ML estimates for possibly hypothetical materials.

magnesium gallate (MgGa2O4) (Fd-3m), O vacancy (V_O) diffusion, ion charge: -2, path: the easiest | ML-r2SCAN on a learned potential's paths | migration barrier: 1.0 eV
Ga0.625Al0.375N–In0.0625Al0.3125Ga0.625N heterointerface (substrate: Al0.5625Ga0.4375N(0001)) | ML-HSE06 + SOC (remark: this method failed a lab check) | hole barrier from the first layer into the second: -0.2 eV
YPt2/InAlP2(110) stack | ML-r2SCAN with HSE06 band edges (remark: this method failed a lab check) | electron barrier: 1.0 eV
BGa6La2 (Fm-3m) | ML-DFT (r2SCAN) | bulk modulus: 77 GPa
AlGeInIr4SiZn8 (R3) | ML-DFT (r2SCAN) | plasma frequency: 3.4 eV
Ta6AlZn (Pm-3) | ML-DFT (r2SCAN) | plasma frequency: 4.3 eV
InLa3Ni (P63/mmc) | ML-DFT (r2SCAN) | plasma frequency: 2.5 eV
a-Al2O3–PbO–SiO2 (51.5 mol% Al2O3, 30.3 mol% PbO, 18.2 mol% SiO2) | ML-DFT (r2SCAN) (remark: a learned potential made the glass) | static dielectric constant: 10